Rough figures, taken from calculations and perturbed at random

{"formula": "monoclinic ZrO2", "case": "N_O substitutional defect with Sc substituting for Zr as its nearest neighbour", "xc": "approximate HSE06", "depth of the +1/-2 level below the CBM [eV]": 3.14}